Output of a DFT surrogate for real and hypothetical materials (not first-principles results).

ML-r2SCAN run on orthorhombic CdZn₂Mn₃P₆S₂₁ (Pna2₁, no. 33), neutral Vac_S defect, sulfur-rich environment finished: defect formation energy without geometry optimisation = 1.50 eV
ML-r2SCAN run on monoclinic In₆NiLa (Pm, no. 6) finished: imaginary part of the interband dielectric function at 1 eV = 45.5